compound, symmetry, theory, result
tetragonal PbSc5Pd4, "P4/mmm, #123", ML-DFT (r2SCAN), C66 39 GPa
Ba4SrAl3CrO14, Cmmm, ML-DFT (r2SCAN), magnetic transition temperature from mean-field theory (MFT) 41 K
tetragonal Ni2TiO4, "P4122, #91", ML-DFT (r2SCAN), Debye temperature θ_D from the average phonon frequency 699 K
tetragonal BaSnTi2Al, "I-4m2, #119", ML-DFT (r2SCAN), interband contribution to ε_2 at 5 eV 6.8
tetragonal BaSrTeIr2, "I-4c2, #120", ML-r2SCAN+rVV10, Fermi-level density of states g(E_F) in the presence of SOC 0.27 per eV per atom
hexagonal YbCr3In2Ir16, "P63/mmc, #194", ML-DFT (r2SCAN), CIELAB lightness 84
rhombohedral Zr2WOs3, "R-3m, #166", ML-DFT (r2SCAN), Pugh ratio (K/G) 3.1
cubic YAlPdPt, "Fm-3m, #225", ML-DFT (r2SCAN), Re(ε) at 633 nm -9